Machine-learning estimates, not calculations

At the ML-predicted DFT-HSE06 level, a complex of S at a substitutional site and interstitial vanadium in diamond cubic silicon (space group Fd-3m, no. 227) shows a pair binding energy (Fermi energy at the conduction band edge, positive if bound) of 1.65 eV.
According to estimated DFT-HSE06, the La–Sn complex (LaMo–SnMo) in 2H-molybdenum disulfide (space group P63/mmc, no. 194) (remark: shallow levels aren't counted) has a (1-/2-) CTL above the VBM of 0.88 eV.
According to ML-estimated DFT-HSE06, Si on Ga's site next to W on Ga's site in wurtzite GaN (space group P63mc) has a pair binding energy ((Si_{Ga}-W_{Ga})[4+] formed from Si_{Ga}[1+] + W_{Ga}[3+], positive if bound) of -1.43 eV.
At the ML-predicted DFT-HSE06 level, Ca on Al's site next to Fe on Al's site in α-Al2O3 (space group R-3c) (remark: shallow levels aren't counted) shows a (1-/2-) CTL above the VBM of 4.8 eV.
According to ML-predicted DFT-HSE06, the Cl–Ni complex (ClN–NiB) in h-boron nitride (space group P63/mmc, no. 194) has a pair binding energy ((Cl_{N}-Ni_{B})[0] formed from Cl_{N}[1+] + Ni_{B}[1-], positive if bound) of 3.65 eV.
At the ML-predicted DFT-HSE06 level, Cr on Si's site next to Sb on Si's site in zinc-blende SiGe (space group F-43m) (an ordered alloy) shows a pair binding energy (neutral defects, positive if bound) of 0.53 eV.
At the ML-DFT-HSE06 level, the La–Na complex (La_{Hf}–Na_{i}) in ordered Hf0.5Zr0.5O2 (space group Pc, no. 7) (an ordered alloy) (remark: shallow levels aren't counted) shows a (0/2-) CTL above the VBM of 5.31 eV.
At the ML-estimated DFT-HSE06 level, the C–Te complex (CGa–TeP) in zinc-blende gallium phosphide shows a pair binding energy ((C_{Ga}-Te_{P})[0] formed from C_{Ga}[1-] + Te_{P}[1+], positive if bound) of 1.38 eV.
According to surrogate DFT-HSE06, the Li–K complex (Li_{Sc}–K_{i}) in cubic scandium oxide has a pair binding energy ((Li_{Sc}-K_{i})[1+] formed from Li_{Sc}[0] + K_{i}[1+], positive if bound) of 0.87 eV.
At the surrogate DFT-HSE06 level, the Be–Sb complex (BeC–SbC) in carbon (space group Fd-3m, no. 227) shows a pair binding energy (Fermi energy at the conduction band edge, positive if bound) of 2.3 eV.
At the ML-predicted DFT-HSE06 level, the Te–Cl complex (Te_{Ge}–Cl_{i}) in alpha-germanium shows a pair binding energy ((Te_{Ge}-Cl_{i})[2+] formed from Te_{Ge}[2+] + Cl_{i}[0], positive if bound) of 0.08 eV.
According to ML-predicted DFT-HSE06, the In–Be complex (In_{Cu}–Be_{i}) in cuprite cuprous oxide (remark: shallow levels aren't counted) has a (2+/1+) CTL above the VBM of 0.86 eV.
At the estimated DFT-HSE06 level, the C–H complex (C_{Zr}–H_{i}) in monoclinic zirconia (space group P21/c, no. 14) shows a pair binding energy ((C_{Zr}-H_{i})[5-] formed from C_{Zr}[4-] + H_{i}[1-], positive if bound) of 1.22 eV.
At the ML-estimated DFT-r2SCAN level, interstitial F diffusion in tantalum (space group Im-3m, no. 229) (bcc) shows a migration barrier of 0.76 eV.
According to ML-predicted DFT-HSE06, the W–O complex (W_{Ga}–O_{i}) in zinc-blende gallium arsenide (space group F-43m, no. 216) (remark: shallow levels aren't counted) has a (1+/0) CTL above the VBM of 0.99 eV.
At the surrogate DFT-HSE06 level, the B–Sr complex (BW–SrW) in 2H-tungsten disulfide (space group P63/mmc, no. 194) shows a pair binding energy ((B_{W}-Sr_{W})[2-] formed from B_{W}[1-] + Sr_{W}[1-], positive if bound) of 1.2 eV.
At the ML-estimated DFT-HSE06 level, the Al–vacancy complex (AlHf–VHf) in monoclinic hafnium oxide shows a pair binding energy ((Al_{Hf}-V_{Hf})[0] formed from Al_{Hf}[0] + V_{Hf}[0], positive if bound) of 1.17 eV.
According to ML-DFT-HSE06, the Mg–Na complex (MgSi–NaSi) in alpha-quartz silica (space group P3221, no. 154) has a pair binding energy ((Mg_{Si}-Na_{Si})[4-] formed from Mg_{Si}[2-] + Na_{Si}[2-], positive if bound) of -1.49 eV.
According to ML-DFT-HSE06, the As–Zr complex (AsO–ZrGa) in monoclinic gallium oxide has a pair binding energy ((As_{O}-Zr_{Ga})[1+] formed from As_{O}[0] + Zr_{Ga}[1+], positive if bound) of -0.25 eV.
At the ML-DFT-HSE06 level, the S–C complex (S_{O}–C_{i}) in cubic indium oxide shows a pair binding energy ((S_{O}-C_{i})[0] formed from S_{O}[0] + C_{i}[0], positive if bound) of 0.38 eV.
At the estimated DFT-r2SCAN level, interstitial vanadium diffusion in silicon carbide (space group P63mc, no. 186) (4H, singly negative) shows a migration barrier of 2.78 eV.
At the estimated DFT-HSE06 level, the As–F complex (AsLa–FO) in A-lanthanum oxide shows a pair binding energy (neutral defects, positive if bound) of 1.27 eV.
At the estimated DFT-HSE06 level, the P–S complex (PAl–SO) in rhombohedral lanthanum aluminate shows a pair binding energy (Fermi energy at the valence band edge, positive if bound) of -1.48 eV.
According to ML-DFT-r2SCAN, interstitial Zr diffusion in zinc sulfide (space group F-43m, no. 216) (zinc-blende, net charge 0) has a migration barrier of 1.18 eV.
According to ML-estimated DFT-HSE06, the Ca–Lu complex (CaSn–LuSn) in tetragonal rutile tin dioxide has a pair binding energy ((Ca_{Sn}-Lu_{Sn})[1+] formed from Ca_{Sn}[1+] + Lu_{Sn}[0], positive if bound) of 1.36 eV.
At the surrogate DFT-HSE06 level, Lu on Zn's site next to interstitial N in wurtzite ZnO (space group P63mc) (remark: shallow levels aren't counted) shows a (1+/0) CTL above the VBM of 1.08 eV.
According to estimated DFT-r2SCAN, interstitial Fe diffusion in zinc telluride (space group F-43m, no. 216) (zinc-blende, singly positive) has a migration barrier of 0.39 eV.
At the ML-predicted DFT-HSE06 level, the Cl–Ni complex (Cl_{O}–Ni_{i}) in zircon (ZrSiO4) (remark: shallow levels aren't counted) shows a (1-/2-) CTL below the CBM of 0.04 eV.
According to surrogate DFT-HSE06, the Cu–Cl complex (Cu_{Hf}–Cl_{i}) in hafnium silicate (space group I41/amd, no. 141) has a pair binding energy ((Cu_{Hf}-Cl_{i})[2-] formed from Cu_{Hf}[2-] + Cl_{i}[0], positive if bound) of 2.61 eV.
According to ML-predicted DFT-r2SCAN, interstitial S diffusion in indium phosphide (space group F-43m, no. 216) (zinc-blende, doubly positive) has a migration barrier of 1.29 eV.
At the ML-DFT-r2SCAN level, vacancy-mediated Cl diffusion on the O sublattice in magnesium oxide (space group Fm-3m, no. 225) (rock-salt, singly positive) shows a migration barrier of 4.61 eV.
At the ML-DFT-HSE06 level, the Mo–Si complex (MoAl–SiAl) in wurtzite aluminum nitride shows a pair binding energy (Fermi energy at the valence band edge, positive if bound) of -1.69 eV.